Estimates for ideal, clean interfaces

With ML-estimated r2SCAN+rVV10, we obtain for Im-3m Li(110) on Pnma SrRuO3(010) an interfacial work of separation of 3.47 J/m^2.
With ML-estimated r2SCAN+rVV10, we obtain for rhombohedral KLuS2(10-11) on trigonal Sm2O2S(01-11) an interfacial work of separation of 0.75 J/m^2.
With ML-estimated r2SCAN+rVV10, we obtain for Fm-3m InTe(100) on Im-3m Cr(100) an interfacial work of separation of 1.68 J/m^2.
With ML-estimated r2SCAN+rVV10, we obtain for hexagonal CoSn(0001) on trigonal SrMg2Sb2(0001) (remark: this method failed a lab check: work of separation) an interfacial work of separation of 1.63 J/m^2.
Calculations on monoclinic MoO2(100) on cubic Mg2Si(110) with ML-estimated r2SCAN+rVV10 (remark: this method failed a lab check: work of separation) yield an interfacial work of separation of 1.54 J/m^2.
With ML-estimated r2SCAN+rVV10, we obtain for Pm-3m HfIr3(100) on C2/m Al2O3(100) (remark: this method failed a lab check: work of separation) an interfacial work of separation of 1.76 J/m^2.
Calculations on hexagonal Ti3Al(0001) on cubic Ti3InN(111) with ML-estimated r2SCAN+rVV10 yield an interfacial work of separation of 4.71 J/m^2.
With ML-estimated r2SCAN+rVV10, we obtain for hexagonal Hf(0001) on orthorhombic TiGe2(111) an interfacial work of separation of 3.45 J/m^2.
Calculations on R-3m LiCoO2(0001) on Pnma BaBr2(100) with ML-estimated r2SCAN+rVV10 yield an interfacial work of separation of 0.4 J/m^2.
With ML-estimated r2SCAN+rVV10, we obtain for I4/mmm Gd2BiO2(101) on Cmcm Pd3S(001) an interfacial work of separation of 1.94 J/m^2.
Calculations on trigonal Er2O2Se(01-11) on cubic K2S(110) with ML-estimated r2SCAN+rVV10 yield an interfacial work of separation of 0.44 J/m^2.
Calculations on orthorhombic PtSi(101) on tetragonal ThCl4(100) with ML-estimated r2SCAN+rVV10 (remark: this method failed a lab check: work of separation) yield an interfacial work of separation of 0.31 J/m^2.
With ML-estimated r2SCAN+rVV10, we obtain for I4/mmm NbPd3(101) on Fm-3m Cu(111) an interfacial work of separation of 3.6 J/m^2.
Calculations on rhombohedral LaCuO3(01-12) on monoclinic HfTe3(001) with ML-estimated r2SCAN+rVV10 yield an interfacial work of separation of 0.67 J/m^2.
With ML-estimated r2SCAN+rVV10, we obtain for orthorhombic CaAg(010) on TiSi2(021) [Cmcm] an interfacial work of separation of 1.81 J/m^2.
With ML-estimated r2SCAN+rVV10, we obtain for cubic AlSb(110) on orthorhombic OsAs2(010) an interfacial work of separation of 1.08 J/m^2.
Calculations on cubic ScRh3(111) on monoclinic Nb2O5(100) with ML-estimated r2SCAN+rVV10 (remark: this method failed a lab check: work of separation) yield an interfacial work of separation of 1.89 J/m^2.
Calculations on I4/m Nb5Se4(110) on R-3c Al2O3(01-12) with ML-estimated r2SCAN+rVV10 (remark: this method failed a lab check: work of separation) yield an interfacial work of separation of 0.85 J/m^2.
With ML-estimated r2SCAN+rVV10, we obtain for Fm-3m Co2MnSi(111) on P-3m1 Nd2O3(0001) (remark: this method failed a lab check: work of separation) an interfacial work of separation of 2.3 J/m^2.
With ML-estimated r2SCAN+rVV10, we obtain for cubic HfC(100) on cubic YAg(110) an interfacial work of separation of 2.03 J/m^2.
With ML-estimated r2SCAN+rVV10, we obtain for cubic HoTl(100) on hexagonal Nb2AlC(0001) an interfacial work of separation of 3.51 J/m^2.
Calculations on trigonal Ti3O(0001) on cubic Ni3Ge(111) with ML-estimated r2SCAN+rVV10 yield an interfacial work of separation of 4.98 J/m^2.
With ML-estimated r2SCAN+rVV10, we obtain for trigonal Sb2Te(0001) on cubic ThGe(100) an interfacial work of separation of 0.82 J/m^2.
With ML-estimated r2SCAN+rVV10, we obtain for cubic TiTc(100) on hexagonal YGa2(0001) an interfacial work of separation of 3.59 J/m^2.
Calculations on P3221 SiO2(01-11) on I41/amd CaCrO4(100) with ML-estimated r2SCAN+rVV10 yield an interfacial work of separation of 1.28 J/m^2.
With ML-estimated r2SCAN+rVV10, we obtain for Pd(111) deposited on NbN(110) (remark: this method has passed no lab check, and failed one on pairs that react) an interfacial work of separation of 3.9 J/m^2.
Calculations on hexagonal YCuO2(11-20) on cubic Cs2GeF6(111) with ML-estimated r2SCAN+rVV10 yield an interfacial work of separation of 0.49 J/m^2.
With ML-estimated r2SCAN+rVV10, we obtain for orthorhombic YGe(001) on cubic TbAs(100) an interfacial work of separation of 1.27 J/m^2.
With ML-estimated r2SCAN+rVV10, we obtain for Pnma FeB(001) on Pm-3m SrTiO3(110) (remark: this method failed a lab check: work of separation) an interfacial work of separation of 1.82 J/m^2.
With ML-estimated r2SCAN+rVV10, we obtain for cubic YPt2(100) on orthorhombic SrRuO3(010) an interfacial work of separation of 4.65 J/m^2.
With ML-estimated r2SCAN+rVV10, we obtain for cubic ThP(100) on cubic ErMg(100) an interfacial work of separation of 1.9 J/m^2.
With ML-estimated r2SCAN+rVV10, we obtain for Pm-3m TiRu(111) on P63/mmc MoSe2(0001) (remark: this method failed a lab check: work of separation) an interfacial work of separation of 1.54 J/m^2.